These calculated values have been blurred a little, so none is exact

ferroelectric orthorhombic hafnia, substitutional Al impurity at the Hf site complexed with a substitutional Ta impurity at the Hf site (AlHf–TaHf); approximate hybrid DFT (HSE06) (remark: some electrons of Al_Hf–Ta_Hf(-5) may be the host's own; Al_Hf–Ta_Hf(-5) may not be converged; some electrons of Ta_Hf(-4) may be the host's own); E$_{bind}$ for (Al$_{Hf}$–Ta$_{Hf}$)$^{5-}$ formed from Al$_{Hf}^{-}$ + Ta$_{Hf}^{4-}$ (isolated defects minus complex): -0.17 eV
4H-silicon carbide [P6$_3$mc], substitutional N impurity at the C site complexed with interstitial H (N$_{C}$–H$_{i}$); approximate hybrid DFT (HSE06); E$_{bind}$ for (N$_{C}$–H$_{i}$)$^{0}$ formed from N$_{C}^{+}$ + H$_{i}^{-}$ (isolated defects minus complex): 0.57 eV